Rough figures, taken from calculations and perturbed at random

approximate HSE06 hybrid DFT run on polar orthorhombic hafnium(IV) oxide (Pca21), complex of a N-for-O substitution and a vacant O site (remark: the host may rearrange around N_O–v_O(+7); N_O–v_O(+7) may not be converged; the host may rearrange around N_O(+5); N_O(+5) may not be converged; a level of N_O–v_O may be missing) finished: E_b (positive if bound) for N_O⁵⁺ + Va_O²⁺ ⇌ (N_O-Va_O)⁷⁺ = -0.41 eV
approximate HSE06 hybrid DFT run on α-aluminum(III) oxide, complex of a C-for-O substitution and an Y-for-Al substitution (remark: C_O–Y_Al(-2) has rearranged away from the named sites) finished: E_b (positive if bound) for n-type limit, E_F = E_c = 0.63 eV